Zn2SiO4 (Cmc21) by ML-r²SCAN -> electronic permittivity by r2SCAN 3.4
La2CuSnO6 (P21/c) by ML-HSE -> electronic permittivity 4.4
tetragonal Cr$_2$ZrO$_4$ (chromium zirconium oxide) (I4$_1$/a) by ML-HSE -> electronic permittivity 5.4
FrNpSe2 (P63/mmc) by ML-r2SCAN and r2SCAN+rVV10 -> electronic permittivity 6.1
orthorhombic Na$_3$TlO$_2$ (sodium thallium oxide) (Pnma) by ML-HSE -> electronic permittivity 4.1
triclinic Ba$_3$(Sb$_2$S$_6$)S (P$\bar{1}$) by ML-r²SCAN -> electronic permittivity by r2SCAN 5.4
orthorhombic ZnAlCrSe$_4$ (zinc aluminum chromium selenide) (Imma) by ML-HSE -> electronic permittivity 7.9
monoclinic MgZn$_3$N$_8$O$_{24}$ (C2/m) by ML-r²SCAN -> electronic permittivity by r2SCAN 2.6
tetragonal AgIO$_3$ (P4$_2$/mmc) by ML-HSE -> electronic permittivity 4.0
hexagonal Ce$_3$MgAlS$_7$ (cerium magnesium aluminum sulfide) (P6$_3$) by ML-r²SCAN -> electronic permittivity by r2SCAN 5.8
Al24GeSi5O48 (P2/m) by ML-HSE -> electronic permittivity 2.8
tetragonal RbFeF$_4$ (rubidium iron fluoride) (I4$_1$md) by ML-HSE -> electronic permittivity 2.2